cubic HfRuPdGa(100) (space group F-43m) / ML-DFT-r2SCAN / E_vac − EF: 4.12 eV
VH2(111)/hexagonal MoS2(0001) interface, lattice match 2 / ML-r2SCAN+rVV10 with HSE06 band edges (remark: this method failed a lab check) / Schottky barrier to the conduction band: 0.47 eV
tetragonal Sr6La3Co4Pt2(101) (space group I4_1/a) / ML-DFT-r2SCAN / E_vac − EF: 2.50 eV
PdS2 monolayer contacted by RhTe2 / ML-r2SCAN+rVV10 with HSE06 band edges (remark: this method failed a lab check) / Schottky barrier to the conduction band: 0.96 eV
ZnCdSe (Zn fraction 0.375)/InAsP (P fraction 0.875) heterojunction, strained to InP (001) / ML-HSE06+SOC (remark: this method failed a lab check) / ΔEc (InAs0.125P0.875 relative to Zn0.375Cd0.625Se): 0.06 eV
monoclinic LiLaMg5Fe6Ge8 (space group Cm) / ML-DFT-r2SCAN / ΔHf: -0.21 eV per atom
cubic Fr2Mg2(SeO4)3 (space group P2_13) / ML-DFT-HSE06 (remark: without LO-TO splitting) / ω_max(Γ): 949 cm^-1
tetragonal Ca5Pt4Au (space group P4/mmm) / ML-DFT-HSE06 / predicted band gap: 0.00 eV
hexagonal NaBaP (space group P6_3mc) / ML-r2SCAN+rVV10 / effective mass (holes): 0.70 mₑ
crystalline AgTi/Al2O3 interface / ML-DFT-r2SCAN (remark: a learned potential made the glass) / unrelaxed interfacial separation energy per unit area: 2.37 J m-2
monoclinic C4H6O2N2 (space group Pc), N–H antisite pair, charge: 0 / ML-DFT-r2SCAN / energy cost of swapping two nearby atoms: 0.40 eV
monoclinic TiSe2O8 (space group C2/m) / ML-vdW-DF3-opt2 / predicted band gap: 2.25 eV
rhombohedral Ge3Ni2(0001) (space group R-3m) / ML-DFT-r2SCAN / E_vac − EF: 4.76 eV
tetragonal HgMgTe2 (space group P-4m2) / ML-r2SCAN+rVV10 (remark: without LO-TO splitting) / ω_max(Γ): 256 cm^-1
trigonal Y3Rh2Ir(01-11) (space group P-3m1) / ML-DFT-r2SCAN / γ_surf: 1.55 J m-2
Ti4P3 in contact with Si(001) / ML-r2SCAN with HSE06 band edges (remark: this method failed a lab check) / Schottky barrier to the conduction band: 0.34 eV
Sr7Mg4In4Pd12Rh2 (space group I4mm) / ML-DFT-r2SCAN / bulk elastic modulus: 65 GPa
PbI2 monolayer contacted by Os(0001) / ML-r2SCAN+rVV10 / unrelaxed separation energy per unit area: 0.61 J m-2
Al9Sn2SeO5 (space group P-3m1) / ML-r2SCAN+rVV10 / shear modulus: 32.0 GPa
PdSe2(001)/MoSe2(0001) heterointerface / ML-r2SCAN+rVV10 with HSE06 band edges / ΔEv (PdSe2 relative to MoSe2): 0.31 eV
tetragonal NbW2B (space group P4_2/n), boron vacancy hopping, path: the easiest / ML-r2SCAN on a learned potential's paths / Em: 3.02 eV
monoclinic In6Se7 (space group P2_1/m), hydrogen interstitial (H_i), in the growth that favours it most / ML-r2SCAN+rVV10 with HSE06 band edges (remark: further charges may be stable) / defect formation energy at mid-gap: 1.43 eV
SnO2(101)/cubic CdSe(110) heterointerface / ML-r2SCAN+rVV10 with HSE06 band edges / ΔEv (SnO2 relative to CdSe): -1.88 eV
triclinic BaLa2Si28N40 (space group P1) / ML-DFT-r2SCAN / high-frequency dielectric constant ε∞ (r2SCAN): 4.34